Output of a DFT surrogate for materials that may not exist (not simulated directly).

With ML-DFT (r2SCAN), we obtain for tetragonal Sr11La2Zn11Sn9 in P-4 a ρ0λ product of 71 ×10⁻¹⁶ Ω m². With ML-DFT (r2SCAN), we obtain for MgAgGa2 in P4/mmm a ρ0λ product of 8.2 ×10⁻¹⁶ Ω m². Calculations on rhombohedral Th3Co6Hg3Ir10 in R-3m with ML-DFT (r2SCAN) yield a ρ0λ product of 20.8 ×10⁻¹⁶ Ω m². With ML-DFT (r2SCAN), we obtain for tetragonal Y8Sr5Sb in I-4 a ρ0λ product of 74 ×10⁻¹⁶ Ω m². Calculations on tetragonal Pd4Pt2In2B in I4/mmm with ML-DFT (r2SCAN) yield a ρ0λ product of 16.2 ×10⁻¹⁶ Ω m². Calculations on rhombohedral InBa2PdPt6B2 in R-3m with ML-DFT (r2SCAN) yield a ρ0λ product of 26.4 ×10⁻¹⁶ Ω m². Calculations on tetragonal NbNi5Zn4 in P4/mmm with ML-DFT (r2SCAN) yield a ρ0λ product of 10.8 ×10⁻¹⁶ Ω m². With ML-DFT (r2SCAN), we obtain for Y3NiRh2Ga3 in P-62m a ρ0λ product of 15.4 ×10⁻¹⁶ Ω m². Calculations on hexagonal Zr4YC2Se in P-6m2 with ML-DFT (r2SCAN) yield a ρ0λ product of 25.7 ×10⁻¹⁶ Ω m². Calculations on hexagonal SrRhP in P-62m with ML-r2SCAN+rVV10 yield a ρ0λ product of 25.0 ×10⁻¹⁶ Ω m². Calculations on tetragonal Sc2Ni2Sn4C in I4/mmm with ML-DFT (r2SCAN) yield a ρ0λ product of 17.1 ×10⁻¹⁶ Ω m². With ML-DFT (r2SCAN), we obtain for tetragonal Co5ZnIn4 in P4/mmm a ρ0λ product of 24.9 ×10⁻¹⁶ Ω m². Calculations on tetragonal Pt2Ga9Au in P4/mmm with ML-DFT (r2SCAN) yield a ρ0λ product of 12.3 ×10⁻¹⁶ Ω m². With ML-DFT (r2SCAN), we obtain for triclinic Sr21Cu7Pt6Au9 in P1 a ρ0λ product of 43.9 ×10⁻¹⁶ Ω m². Calculations on tetragonal TaNi2Ru in P4/mmm with ML-DFT (r2SCAN) yield a ρ0λ product of 12.5 ×10⁻¹⁶ Ω m². With ML-DFT (r2SCAN), we obtain for orthorhombic HfZrMn in Pnma a ρ0λ product of 29.3 ×10⁻¹⁶ Ω m².